Provenance: each value below was estimated by a machine-learned model emulating the named method, and none was calculated or measured. Some random noise has been added.

As for the Pd(111)/VB(111) (CrB type) junction incorporating F at a dose of 1.3e15 cm^-2 (remark: this method has passed no lab check, and failed one on pairs that react), the relaxed separation work with surrogate r2SCAN+rVV10 comes out at 0.6 J/m².
Within the surrogate HSE06 approximation, the E_bind (isolated defects minus complex) for neutral pair from neutral constituents for the (Mo_{In} + B_{i}) complex in CuAu-type In0.5Ga0.5As (ordered alloy) takes the value 1.3 eV.
System: a single Ga atom replacing Ge at the interface of TaPd3 on Ge(100) (remark: an idealized interface); functional: surrogate r2SCAN; interface segregation energy (referenced to the dopant inside the semiconductor, negative if the best interface site attracts it): -1.0 eV.
The surrogate r2SCAN functional places the segregation energy (energy change on moving the dopant from inside the semiconductor to its most stable interface site) for substitutional B sitting between the Hf (hcp) film and the Si(100) surface (remark: an idealized interface) at -1.07 eV.
For one Pd atom in an interstitial position at the Sb/SiGe(110) interface (remark: an idealized interface), the segregation energy (energy change on moving the dopant from inside the semiconductor to its most stable interface site) at the surrogate r2SCAN level of theory is -0.91 eV.
Surrogate HSE06 puts the pairing energy (neutral pair from neutral constituents, energy cost of separating the pair) for the Ru_i-Br_O associate in quartz-type germania at 0.4 eV.
With the surrogate HSE06 functional, the interstitial trapping energy (energy before capture minus energy after, neutral charge states throughout) for diamond-cubic Ge containing interstitial Zn attached to a monovacancy with one S substituted in its first shell works out to about 4.0 eV.
For the association energy for neutral defects (energy cost of separating the pair) of Pt on Si's site next to interstitial Sc in diamond cubic Si (Fd-3m), surrogate HSE06 yields 1.65 eV.
When the Sc_Ge-Ru_Ge associate in zinc-blende Si0.5Ge0.5 (chemically ordered alloy) is treated with surrogate HSE06, the binding energy (positive if they attract) (between neutral defects) is 0.59 eV.
For the interface between Ga(010) and TiSi(001) (FeB type) containing 1/3 ML of F (remark: not checked against measurements), the relaxed adhesion energy (work per area to split the interface, minimized over which surface keeps the impurity) at the surrogate r2SCAN level of theory is 1.1 J/m².
At the surrogate r2SCAN level, the relaxed adhesion energy (work per area to split the interface, minimized over which surface keeps the impurity) for an interface holding a sheet density of 1.2e15 Si atoms per cm² between Cd(0001) and Al2O3(100) (β-gallia structure) (remark: not checked against measurements) is 0.09 J/m².
System: a complex of the tantalum interstitial and a bismuth atom occupying an indium lattice site in bixbyite indium oxide (Ia-3, #206); functional: surrogate HSE06; pair binding energy (neutral pair from neutral constituents, positive means attraction): 1.6 eV.
If you need the best-site segregation energy (interface minus semiconductor interior) for Mg on the Si sublattice at the TaS2/Si(100) interface (remark: an idealized interface), surrogate r2SCAN gives -2.9 eV.
Checked the surrogate r2SCAN segregation energy (final minus initial energy as the dopant leaves the semiconductor interior for the best interface site) for an interface between Ni2B and Si(100) containing substitutional Ge on the Si site (remark: an idealized interface) and got -0.10 eV.
